Within ML-DFT-HSE06, CuC6N2H16Cl4 (space group P-1, triclinic) is found to have a predicted E_gap of 2.9 eV. LaZnAl2Si (space group C2/m, monoclinic) was studied in ML-DFT-PBEsol, where its heat of formation equals -0.4 eV/atom. Lu5MoN6 (space group P4/mmm, tetragonal) was studied in ML-DFT-r2SCAN, where its heat of formation equals -1.8 eV/atom. Within ML-r2SCAN+rVV10, amorphous Ta7Te55Se38 (at.%) (remark: a learned potential made the glass) is found to have a Young's modulus E of 19 GPa. ML Bi2Se3 supported on Co(10-10) was studied in ML-r2SCAN+rVV10, where its unrelaxed work of separation W_sep equals 3.2 J/m^2. Within ML-DFT-r2SCAN, LiCaAsO4 (space group Cmcm) is found to have a modulus of rigidity of 45 GPa. the In2MnGa(112) surface (space group I4/mmm, tetragonal) was studied in ML-DFT-r2SCAN, where its specific surface energy equals 0.5 J/m^2. the AgBiP2S6 homobilayer was studied in ML-r2SCAN+rVV10 (remark: this method failed a lab check), where its work of separation equals 0.27 J/m^2.